formula	theory	remark	E_form [eV per atom]
Zn0.45Ti0.41Ge0.14O1.55 glass	ML-r2SCAN+rVV10	a learned potential made the glass	-2.44
P0.64Te0.31Ag0.05 glass	ML-r2SCAN+rVV10	a learned potential made the glass	0.18
amorphous Mo61Y26Ta13 oxide	ML-r2SCAN+rVV10	a learned potential made the glass	-2.78
amorphous Zr43As16Te17Se24	ML-r2SCAN+rVV10	a learned potential made the glass	-0.97